Estimates, from a fitted model

# ML-estimated bulk modulus [GPa]; ML-estimated Debye temperature θ_D [K]; ML-estimated rigidity modulus [GPa]; ML-estimated melting point [K]; ML-estimated volume per atom [Å³]
InFeS 61 270 33.3 1057 18.6
Ir0.7Os0.3 370 430 244 2735 14.0
ZrAl2.7In0.3 100 530 80 1761 17.7
BrCo2Sb 58 210 24.9 1071 18.7
NaEuCdFe2F10 74 330 26.5 1107 13.3
GaSm 63 280 39.7 1530 25
CoPbGd 80 220 38.0 1400 21
NiFe8Hf3 160 370 78 1814 13.7
Ni4Ta2O9 190 490 83 2090 10.5
Ir7B3 340 300 106 1805 11.9
HgTb5O8 140 340 59 2058 14.7
YSiCo2B2 170 580 107 1795 11.9
GePt2 200 240 54 1487 16.1
cubic NaRu4In12 (Im-3) 90 250 45.2 1175 22
TaDyBa2O6 150 420 86 2884 15.2
Fe1.05Se0.02Te0.98 33 190 19.9 1222 21
ScTaO4 200 510 87 2316 11.5
Ti0.97Ba0.03O2 180 670 86 1935 11.0
NbFe2AsO8 120 470 49.2 1443 12.4
cubic MoFe3 (Fm-3m) 200 480 103 1675 12.3
ZnGeO3 200 490 64 1595 10.1
SmLaO3 140 390 62 2512 15.8
NbNO4 36 320 21.9 773 13.5
PTaO 220 420 100 1979 13.6